ML Sb2Te3/PtTe interface by ML-r²SCAN+rVV10 → rigid work of separation 0.34 J/m²
tungsten containing dissolved osmium at 400 kelvin by ML-r2SCAN → Gibbs energy of GB segregation -1.25 eV
interface between amorphous InTaO4 and 4H-SiC by ML-r²SCAN with hybrid band edges (remark: a learned potential made the glass; this method failed a lab check) → conduction band offset (CBO, InTaO4 relative to 4H-SiC) -0.61 eV
ZnSnS3 in R3c, (11-20) surface by an ML model of the study of adsorption in HSE06+D4 (starting from r²SCAN+rVV10's structures) → O adsorption energy (HSE06+D4) 1.94 eV
film of tetragonal V3B2(100) on monoclinic Ni3Sn4(20-1) by ML-r²SCAN+rVV10 (remark: this method failed a lab check) → work of separation 3.72 J/m²
Ti4PdC2 in Cmcm, (150) surface by ML-r2SCAN → surface formation energy 2.22 J/m²
Y0.5Bi0.5ScO3/AgTaO3 on PbTiO3(001) by an ML model of a dielectric-dependent hybrid+SOC (remark: this method failed a lab check) → VBO (Y0.5Bi0.5ScO3 − AgTaO3) 0.37 eV
titanium in I4_1/amd, aluminum dissolved at low concentration by ML-r2SCAN → solution energy relative to the elemental solute -0.97 eV